# ML estimates for known or invented materials (not first-principles results)

[ML-r²SCAN+rVV10 and r²SCAN] MgBeTe2 in I-42d: maximum e31,f = 0.073 C m⁻²
[ML-r2SCAN meta-GGA] AgAsSe4Si in No. 1: maximum e31,f = 0.305 C m⁻²
[ML-r²SCAN+rVV10 and r²SCAN] BaAg2GeSe3S in P1: maximum e31,f = 0.236 C m⁻²
[ML-r²SCAN+rVV10 and r²SCAN] BaBi in P-62m: maximum e31,f = 0.070 C m⁻²